Within ML-r2SCAN+rVV10, a neutral selenium monovacancy (v_Se) in V2Pd3Se8 (Pbam, No. 55) (Se-rich) is found to have an E_form of 2.01 eV.

the BaTi0.5Ge0.5O3/K0.5Ag0.5NbO3 heterojunction (substrate: PbZr0.5Hf0.5O3(001)) was studied in an ML model of a dielectric-dependent hybrid with spin–orbit coupling (remark: this method failed a lab check), where its Ec(K0.5Ag0.5NbO3) - Ec(BaTi0.5Ge0.5O3) equals -1.03 eV.